Neural-network predictions for known or invented materials (not first-principles results)

According to ML-r2SCAN, BaIr2SiP [I4mm, #107] has a plasma frequency of 3.65 eV.
At the ML-r2SCAN level, the Li3GaAs2 (011) surface [Ibam, #72] shows an ionization potential of 3.97 eV.